Estimates for ideal, clean interfaces

{"formula": "Ca2AsI(10-14) [R-3m] grown on Na3OCl(100) [Pm-3m]", "xc": "ML-r2SCAN+rVV10", "ideal work of separation (W_sep) [J m-2]": 1.5}
{"formula": "CuAu3(100) [Pm-3m] grown on Pd(100) [Fm-3m]", "xc": "ML-r2SCAN+rVV10", "ideal work of separation (W_sep) [J m-2]": 4}
{"formula": "MgI2(0001) [P-3m1] grown on BiVO4(010) [C2/c]", "xc": "ML-r2SCAN+rVV10", "ideal work of separation (W_sep) [J m-2]": 0.2}
{"formula": "HfSi(110) [Pnma] grown on SrO(100) [Fm-3m]", "xc": "ML-r2SCAN+rVV10", "remark": "this method failed a lab check: work of separation", "ideal work of separation (W_sep) [J m-2]": 1.1}